Estimates for ideal, clean interfaces

Na(110)/Ni2Si(101) (Co2Si type) interface
functional: surrogate r2SCAN+rVV10
remark: this method has passed no lab check, and failed one on pairs that react
work of separation: 1.6 J/m²

orthorhombic Ag2SeO4(011)/cubic RbH(110) stack
functional: surrogate r2SCAN+rVV10
work of separation: 1.5 J/m²

tetragonal Cu2HgGeS4(110)/trigonal HfS2(0001) stack
functional: surrogate r2SCAN+rVV10
work of separation: 0.2 J/m²

Im-3m Nb(110) on R-3m KLaTe2(01-12)
functional: surrogate r2SCAN+rVV10
remark: this method failed a lab check: work of separation
work of separation: 1.3 J/m²